Surrogate-model predictions

ML-predicted r2SCAN+rVV10 gives P-6m2 MoP (0001) on top of Cmcm KCuO₂ (110) (remark: this method failed a lab check: work of separation) a work of separation W_sep of 3.63 J m-2.